Formula & Symmetry & System & Theory & Remark & Result \\
\hline
monolayer MoSSe (Se side down)/RhTe$_2$ interface & - & - & ML-r²SCAN+rVV10 with HSE06 band edges & this method failed a lab check & Schottky barrier to the conduction band 1.19 eV \\
LaGd2In3O9 & Pnma & (100) surface & an ML model of the study of adsorption in HSE06+D4 (starting from r²SCAN's structures) & - & energy of adsorption of OH from the D4-corrected HSE06 hybrid functional 0.76 eV \\
CH8BeF4LiNO & P2_1/c, No. 14 & - & ML-r²SCAN+rVV10 & - & effective hole mass 19.3 m₀ \\
β-Al0.25In0.25Ga1.5O3/β-Al0.75Ga1.25O3 on β-In2O3(001) & - & - & an ML model of a dielectric-dependent hybrid+SOC & this method failed a lab check & valence band offset E$_v$(β-Al$_{0.25}$In$_{0.25}$Ga$_{1.5}$O$_3$) − E$_v$(β-Al$_{0.75}$Ga$_{1.25}$O$_3$) 0.07 eV \\
CsSr$_2$Li$_2$CaSb$_3$ & P2$_1$/c & temperature: 300 & ML-r²SCAN+rVV10 & - & isotopically pure average lattice thermal conductivity at 300 K (r2SCAN, BTE) 1.26 W/(m·K) \\
La$_{18}$Mn$_3$Sn$_2$Ge$_4$S$_{42}$ & P2$_1$/c & - & ML-r2SCAN meta-GGA & - & effective hole mass 9.6 m₀ \\
InFeTe$_3$ & Cc & Fe-site Co (Co$_{\mathrm{Fe}}$), in the growth that favours it most & ML-r²SCAN+rVV10 with HSE06 band edges & further charges may be stable & formation energy for E$_F$ in the middle of the band gap 0.55 eV \\
amorphous As24S9Se67 & - & - & ML-HSE06 hybrid DFT & a learned potential made the glass & predicted gap without tail states 2.23 eV \\
Ca$_4$AuSb$_3$ & Fdd2 & - & ML-r2SCAN meta-GGA & - & predicted band gap E$_g$ 0.76 eV \\
fcc Cr & - & Ru as a dilute alloying solute & ML-r2SCAN meta-GGA & - & ΔH$_{sol}$ (elemental solute reference) 0.34 eV \\
Sr$_2$B$_6$O$_{11}$ & I$\bar{4}$ & - & ML-r²SCAN+rVV10 & - & predicted band gap E$_g$ 6.35 eV \\
MgBeTe$_2$Pd$_2$O$_{12}$ & P$\bar{1}$ & - & ML-r²SCAN+U & - & predicted band gap E$_g$ 1.68 eV \\
amorphous Si64Ta36 oxynitride with 23% N & - & - & ML-HSE06 hybrid DFT & a learned potential made the glass & predicted E$_g$ (with band tails) 3.49 eV \\
Ca$_6$CoNi & P$\bar{6}$m2 & - & ML-r2SCAN meta-GGA & - & shear modulus of elasticity 12.1 GPa \\
Pd(111) on a Hf-terminated HfB$_2$(0001) substrate & - & - & ML-r²SCAN+rVV10 & this method failed a lab check & ideal work of separation 5.66 J m⁻² \\
Sc$_2$B$_3$C & Cmcm & - & ML-r2SCAN meta-GGA & - & bulk modulus B$_0$ 192 GPa \\